The following values are all machine-learning estimates of the named functional's results, rather than calculations or measurements. Some random noise has been added.

For an interface between Er3Si5 and Si(110) containing S at a site normally held by Si (remark: an idealized interface), the interface segregation energy (lowest-energy interface site minus semiconductor bulk site) expected from surrogate r2SCAN is -4.16 eV.
Surrogate HSE06 neutral binding energy (referenced to the two isolated neutral defects, positive if pairing is favoured) for a single O atom replacing S immediately neighbouring an extra Au atom between lattice sites in bulk 2H-WS2: 0.4 eV.
System: a vacancy decorated with one N and two C on adjacent substitutional sites in Si (Fd-3m); functional: surrogate HSE06; total association energy (energy released when the vacancy and all dopants come together, all species neutral): 3.4 eV.
System: Cl occupying one O site in the first coordination shell of substitutional Zr on the Cu site in cuprite Cu2O (remark: all defects neutral); functional: surrogate HSE06; pairwise binding energy: 0.5 eV.
We consider Hf on the Si sublattice in the first coordination shell of one W atom in place of a host Si atom in SiGe (F-43m), for which the surrogate HSE06 pairing energy (isolated neutral defects minus neutral pair, positive if bound) is about 0.8 eV.
Entry for the H interstitial paired with Co substituting for Zr at nearest-neighbour distance in ZrO2: surrogate HSE06 binding energy (energy released when two neutral defects form a neutral pair) = 4.52 eV.
The surrogate r2SCAN segregation energy (dopant energy at the best interface site minus that inside the semiconductor) for an interstitial O atom at the plane of contact between amorphous Ta0.7La0.3O2.2 and Si(001) (remark: an idealized interface; a learned potential made the glass) is -0.8 eV.
For reference, the surrogate HSE06 pairwise binding energy for Ba substituting for Si with a single Cd atom replacing Ge as its nearest neighbour in SiGe, ordered as zinc blende (the real alloy is random) (remark: all defects neutral) is 2.0 eV.
Surrogate r2SCAN+rVV10 work of separation (relaxed, with the impurity staying on whichever surface gives the lower energy) for a film of Ti(0001) on Ti-ended Ti5Si3(10-11) (Mn5Si3 structure) with 8.2e14 H atoms per square centimetre at the interface (remark: this method has passed no lab check, and failed one on pairs that react): about 3.4 J/m2.
